Rough figures, taken from calculations and perturbed at random

At the approximate HSE06 level, the Sn_In-Te_As complex in CuAu-I ordered InGaAs2 (an ordered alloy) shows a binding energy, neutral complex from neutral partners of -0.38 eV.
At the approximate HSE06 level, an empty O lattice site in the first coordination shell of the O vacancy in anatase TiO2 shows a neutral complex dissociation energy of -0.31 eV.